Output of a DFT surrogate (not first-principles results).

Q: What does ML-r2SCAN+rVV10 give for cubic BN (110)/orthorhombic MgTi₂O₅ (001)?
A: The shortest distance across is 1.5 Å.

Q: What does ML-r2SCAN+rVV10 give for rock-salt KH (100)/hexagonal MoTe₂ (0001)?
A: The shortest distance across is 3.6 Å.

Task: estimate the ML-r2SCAN+rVV10 result for F-43m CdSe(110) on P6/mmm YB2(10-11).
Answer: shortest distance across 2.1 Å

Q: What does ML-r2SCAN+rVV10 give for MAX-phase Ti₂AlN (10-10)/cubic Mg₃NF₃ (100)?
A: The shortest distance across is 2.0 Å.

Q: What does ML-r2SCAN+rVV10 give for monoclinic As₂Se₃ (010)/trigonal CaMg₂Sb₂ (0001)?
A: The shortest distance across is 2.7 Å.

Task: estimate the ML-r2SCAN+rVV10 result for cubic YN (100)/hexagonal Ru (0001).
Answer: shortest distance across 2.2 Å

Task: estimate the ML-r2SCAN+rVV10 result for tetragonal ZrH₂ (101)/cubic GaAs (110).
Answer: shortest distance across 2.3 Å

Task: estimate the ML-r2SCAN+rVV10 result for TiSi₂ (010) (Fddd)/tetragonal NbAs (103).
Answer: shortest distance across 2.3 Å

Task: estimate the ML-r2SCAN+rVV10 result for rhombohedral Bi₃Se₄ (0001)/orthorhombic CaZrO₃ (010).
Answer: shortest distance across 3.0 Å

Q: What does ML-r2SCAN+rVV10 give for hexagonal BeO (0001)A/tetragonal CuGaSe₂ (110)?
A: The shortest distance across is 1.9 Å.

Q: What does ML-r2SCAN+rVV10 give for β-Mo₂N (101)/cubic GaN (110)?
A: The shortest distance across is 2.0 Å.

Task: estimate the ML-r2SCAN+rVV10 result for F-43m InP(110) on P-4m2 CdZnTe2(100) [zincblende (110)].
Answer: shortest distance across 2.4 Å